Approximate values: calculated results with some random noise added.

Result for V_Mo-mediated Mg_Mo diffusion in bcc molybdenum, approximate r2SCAN meta-GGA level, energy required to form a vacancy: 2.8 eV.
Within approximate r2SCAN meta-GGA, the energy required to form a vacancy for V_Nb-mediated Sn_Nb diffusion in bcc niobium metal comes to about 2.35 eV.
Going by approximate r2SCAN meta-GGA, the energy required to form a vacancy for Ge migration by the vacancy mechanism in Cu (Fm-3m, fcc, on Cu's site, paired with a vacancy of Cu) should be 1.0 eV.
Here the energy required to form a vacancy for V_Ti-mediated Ag_Ti diffusion in hcp titanium is given by approximate r2SCAN meta-GGA as 2.55 eV.
Checked the approximate r2SCAN meta-GGA energy required to form a vacancy for V_Ta-mediated Al_Ta diffusion in bcc tantalum metal and got about 2.57 eV.
For V_Ag-mediated Au_Ag diffusion in fcc elemental silver, the energy required to form a vacancy at the approximate r2SCAN meta-GGA level of theory is 0.6 eV.
Q: What is the approximate r2SCAN meta-GGA energy required to form a vacancy for V_Ti-mediated Re_Ti diffusion in hcp titanium? A: 2.24 eV.
Approximate r2SCAN meta-GGA predicts the energy required to form a vacancy for V_Rh-mediated Zr_Rh diffusion in fcc rhodium metal to be 1.80 eV.
Based on approximate r2SCAN meta-GGA, the energy required to form a vacancy for V_Ti-mediated Ga_Ti diffusion in hcp titanium is estimated at about 2.49 eV.
For Ti migration by the vacancy mechanism in Cu (Fm-3m, fcc, on Cu's site, paired with a vacancy of Cu), approximate r2SCAN meta-GGA gives the energy required to form a vacancy as 1.6 eV.
In the approximate r2SCAN meta-GGA description of Al migration by the vacancy mechanism in Mo (Im-3m, bcc, on Mo's site, paired with a vacancy of Mo), the energy required to form a vacancy is about 3.39 eV.
